Approximate values from a learned model for known or invented materials:

Crystal	Space group	Theory	Imaginary part of the interband dielectric function at 1.25 eV
Hf$_{3}$RhTl$_{2}$Al$_{3}$	No. 189	ML-r²SCAN	25.0
Ca$_{12}$Bi$_{4}$N$_{3}$Se	No. 229	ML-r²SCAN+rVV10	1.22
Zr$_{6}$IrNi$_{5}$	No. 65	ML-r²SCAN	23.9
Sr3LuRu2O9	P-3m1	ML-r²SCAN	0.450
Rh5CuIn4	P4/mmm	ML-r²SCAN	26.7
LaZrIr$_{2}$Al	No. 119	ML-r²SCAN	24.1
Ca$_{2}$InGa$_{2}$FePd$_{4}$	No. 187	ML-r²SCAN	28.1
Ta2TcSn3Bi3Se15	Cm	ML-r²SCAN+rVV10	8.1
Sr$_{2}$AuGa$_{7}$	No. 115	ML-r²SCAN	20.2
BaPd$_{4}$Ge$_{2}$	No. 65	ML-r²SCAN	18.2
Nb$_{2}$InB	No. 166	ML-r²SCAN	26.7
TiSi4	Immm	ML-r²SCAN	28.4
GaIn$_{2}$Sn$_{3}$	No. 65	ML-r²SCAN	47.7
MoHg7SbP12	P-3	ML-r²SCAN+rVV10	10.4
La$_{6}$Bi$_{2}$YSe$_{3}$	No. 12	ML-r²SCAN+rVV10	8.8
La$_{3}$Au$_{9}$Ge$_{2}$	No. 71	ML-r²SCAN	33.4
La$_{2}$Mg$_{10}$InAg$_{4}$	No. 65	ML-r²SCAN	30.7
La6Mg2In2GaSn	P3m1	ML-r²SCAN	34.3
CeNpAsO	No. 4	ML-r²SCAN+rVV10	9.9
Hf$_{5}$ZrN$_{6}$	No. 111	ML-r²SCAN	5.28
La$_{7}$Zr$_{28}$Zn$_{6}$In$_{35}$Mo	No. 123	ML-r²SCAN	31.2
HoSnTaO	P4/nmm	ML-r²SCAN	12.0
TiNb6Sc	Amm2	ML-r²SCAN	35.6
Mo$_{2}$Co$_{2}$Al$_{7}$	No. 12	ML-r²SCAN	21.0